Rough figures, taken from calculations and perturbed at random

Within approximate DFT-HSE06, the (Si_Y–O_i) defect complex in cubic Y2O3 is found to have a pair binding energy for Si_Y (q = -1) + O_i (q = -2) ⇌ (Si_Y-O_i) (q = -3) (isolated defects minus complex) of -0.3 eV.

The (Sn_Ga–Sn_Ga) defect complex in GaN was studied in approximate DFT-HSE06, where its pair binding energy for neutral pair from neutral constituents (isolated defects minus complex) equals -0.28 eV.

Within approximate DFT-HSE06, the (Zn_Ga–V_Sb) defect complex in GaSb (remark: the host may rearrange around Zn_Ga–v_Sb(-2); v_Sb(-1) can rearrange into a lower defect; v_Sb can rearrange into a lower defect) is found to have a pair binding energy for E_F at the CBM (isolated defects minus complex) of 0.47 eV.

The (Mg_Al–H_i) defect complex in theta-Al2O3 was studied in approximate DFT-HSE06, where its pair binding energy for Mg_Al (q = -1) + H_i (q = -1) ⇌ (Mg_Al-H_i) (q = -2) (isolated defects minus complex) equals -0.69 eV.

The (N_i–N_i) defect complex in monoclinic HfO2 [P21/c, no. 14] was studied in approximate DFT-HSE06 (remark: N_i–N_i(+6) may not be converged; N_i can rearrange into a lower defect), where its pair binding energy for N_i (q = +3) + N_i (q = +3) ⇌ (N_i-N_i) (q = +6) (isolated defects minus complex) equals -1.19 eV.

Within approximate DFT-HSE06, the (P_Si–Sb_Si) defect complex in Si is found to have a pair binding energy for P_Si (q = +1) + Sb_Si (q = +1) + 2 e⁻ ⇌ (P_Si-Sb_Si) (q = 0) (isolated defects minus complex) of 0.29 eV.

Within approximate DFT-HSE06, the (C_B–C_B) defect complex in c-BN is found to have a pair binding energy for C_B (q = -1) + C_B (q = +1) ⇌ (C_B-C_B) (q = 0) (isolated defects minus complex) of 1.27 eV.

Within approximate DFT-HSE06, the (B_Be–V_O) defect complex in bromellite (BeO) (remark: B_Be–v_O can rearrange into a lower defect) is found to have a pair binding energy for E_F at the VBM (isolated defects minus complex) of -1.03 eV.

The (V_Mg–H_i) defect complex in MgO was studied in approximate DFT-HSE06, where its pair binding energy for neutral pair from neutral constituents (isolated defects minus complex) equals 7.17 eV.

Al on Zr's site next to N on O's site in HfZrO4 [Pc] (an ordered alloy) was studied in approximate DFT-HSE06 (remark: the host may rearrange around Al_Zr–N_O(+4); the host may rearrange around N_O(+5); N_O(+5) may not be converged), where its pair binding energy for Al_Zr (q = -1) + N_O (q = +5) ⇌ (Al_Zr-N_O) (q = +4) (isolated defects minus complex) equals 2.87 eV.

Within approximate DFT-HSE06, the (C_S–N_S) defect complex in 2H-MoS2 is found to have a pair binding energy for C_S (q = 0) + N_S (q = -1) ⇌ (C_S-N_S) (q = -1) (isolated defects minus complex) of 0.97 eV.

Within approximate DFT-HSE06, the (B_Ge–V_Si) defect complex in zinc-blende Si0.5Ge0.5 (ordered arrangement of the alloy atoms) is found to have a pair binding energy for neutral pair from neutral constituents (isolated defects minus complex) of 0.36 eV.